## Y4ScRb5Te10 (C2/m)
ML-r²SCAN+rVV10 results
elastic shear modulus: 19.5 GPa